Surrogate-model predictions

According to ML-predicted DFT-HSE06, substitutional P neighboring substitutional Ag in silicon (remark: shallow levels aren't counted) has an E(0/-) - E_VBM of 0.85 eV.
At the ML-estimated DFT-HSE06 level, Sn on Si's site next to interstitial Na in beta-Si3N4 (P63/m) (remark: shallow levels aren't counted) shows an E(+/-) - E_VBM of 3.42 eV.
According to ML-DFT-HSE06, Ti incorporated on the Sc sublattice neighboring Se incorporated on the O sublattice in cubic scandia (Ia3̄, No. 206) (remark: shallow levels aren't counted) has an E(5+/3+) - E_VBM of 0.42 eV.
At the ML-estimated DFT-HSE06 level, the Ni interstitial neighboring Zn incorporated on the Ga sublattice in gallium antimonide (remark: shallow levels aren't counted) shows an E(0/-) - E_VBM of 0.13 eV.
At the ML-predicted DFT-HSE06 level, Ga incorporated on the P sublattice neighboring Cd incorporated on the In sublattice in indium phosphide (remark: shallow levels aren't counted) shows an E(0/-) - E_VBM of 1 eV.
According to estimated DFT-HSE06, the H interstitial neighboring Cl incorporated on the O sublattice in A-lanthana (remark: shallow levels aren't counted) has an E(0/-) - E_VBM of 5.05 eV.
At the ML-DFT-HSE06 level, the Cu interstitial neighboring Nb incorporated on the Hf sublattice in monoclinic hafnia (remark: shallow levels aren't counted) shows an E(2+/+) - E_VBM of 3.43 eV.
At the ML-estimated DFT-HSE06 level, Be on B's site next to W on B's site in h-BN (P63/mmc) (remark: shallow levels aren't counted) shows an E(-/2-) - E_VBM of 5.52 eV.
According to ML-predicted DFT-HSE06, Ga on Cd's site next to Ti on Cd's site in zinc-blende CdTe (F-43m) (remark: shallow levels aren't counted) has an E(2+/+) - E_VBM of 0.57 eV.
At the ML-predicted DFT-HSE06 level, S incorporated on the O sublattice neighboring La incorporated on the Ga sublattice in beta-gallium(III) oxide (C2/m, No. 12) (remark: shallow levels aren't counted) shows an E(2+/0) - E_VBM of 1.8 eV.
At the ML-estimated DFT-HSE06 level, the Mn interstitial neighboring Y incorporated on the Zr sublattice in zircon (ZrSiO₄) (remark: shallow levels aren't counted) shows an E(2+/+) - E_VBM of 2.16 eV.
According to ML-DFT-HSE06, a vacancy on the S sublattice neighboring Br incorporated on the S sublattice in 2H-molybdenum disulphide (remark: shallow levels aren't counted) has an E(0/-) - E_VBM of 1.05 eV.
According to ML-DFT-HSE06, a vacancy on the O sublattice neighboring Mo incorporated on the In sublattice in bixbyite indium(III) oxide (remark: shallow levels aren't counted) has an E(3+/2+) - E_VBM of 2.01 eV.
At the ML-predicted DFT-HSE06 level, Y on Hf's site next to interstitial Mn in HfZrO4 (Pc) (an ordered alloy) (remark: shallow levels aren't counted) shows an E(2-/3-) - E_VBM of 5.52 eV.
According to ML-estimated DFT-HSE06, Fe incorporated on the Zr sublattice neighboring Ba incorporated on the Zr sublattice in monoclinic zirconium dioxide (remark: shallow levels aren't counted) has an E(+/0) - E_VBM of 0.7 eV.
According to ML-DFT-HSE06, K incorporated on the Hf sublattice neighboring Ga incorporated on the Si sublattice in zircon-type hafnium silicate (remark: shallow levels aren't counted) has an E(2-/3-) - E_VBM of 2.29 eV.
According to ML-DFT-HSE06, Mo incorporated on the Ga sublattice neighboring Mg incorporated on the Ga sublattice in gallium arsenide (remark: shallow levels aren't counted) has an E(+/0) - E_VBM of 0.47 eV.
At the ML-predicted DFT-HSE06 level, the Li interstitial neighboring I incorporated on the O sublattice in quartz (silica) (P3₂21, No. 154) (remark: shallow levels aren't counted) shows an E(2+/+) - E_VBM of 4.66 eV.
At the surrogate DFT-HSE06 level, Ti incorporated on the Al sublattice neighboring Sn incorporated on the Al sublattice in aluminum nitride (remark: shallow levels aren't counted) shows an E(0/-) - E_VBM of 4.3 eV.
At the ML-predicted DFT-HSE06 level, the Na interstitial neighboring Se incorporated on the C sublattice in 3C-silicon carbide (F4̄3m, No. 216) (remark: shallow levels aren't counted) shows an E(3+/+) - E_VBM of 1.97 eV.
At the surrogate DFT-HSE06 level, a vacancy on the Ga sublattice neighboring Cd incorporated on the Ga sublattice in CuAu-type As₂GaIn (alloy with ordered site occupancy) (remark: shallow levels aren't counted) shows an E(0/-) - E_VBM of 0.07 eV.
According to surrogate DFT-HSE06, the H interstitial neighboring the Cu interstitial in gallium phosphide (remark: shallow levels aren't counted) has an E(2+/0) - E_VBM of 0.63 eV.
According to surrogate DFT-HSE06, the H interstitial neighboring C incorporated on the Zn sublattice in zinc telluride (remark: shallow levels aren't counted) has an E(3+/+) - E_VBM of 0.03 eV.
According to ML-DFT-HSE06, Te incorporated on the O sublattice neighboring La incorporated on the Zn sublattice in zinc oxide (remark: shallow levels aren't counted) has an E(2+/+) - E_VBM of 0.19 eV.